1. FeRh4PdMo2 (P4/mmm): ML-DFT-HSE06 predicted band gap 0.00 eV
2. Ba29MoO32 (Cmmm): ML-QSGW predicted band gap 4.71 eV
3. triclinic NiCO3·5H2O (P1): ML-DFT-HSE06 predicted band gap 5.80 eV
4. CsCr3S5 (C2/m): ML-G0W0 with spin-orbit coupling predicted band gap 1.97 eV